Estimates for ideal, clean interfaces

cubic ZrN(100) on a NaCl-type NdTe(100) substrate; estimated r2SCAN+rVV10; work of separation: 1.16 J/m²
I41md NbAs(001) on Pm-3n V3Sn(100); estimated r2SCAN+rVV10; work of separation: 4.86 J/m²